Compound & Functional & Areal energy density of the interface [J/m2] \\
\hline
interface between IrSn and InGaP2(001) & ML-r2SCAN & 0.6 \\
interface between LuSi and GaN(10-10) & ML-r2SCAN & 0.7 \\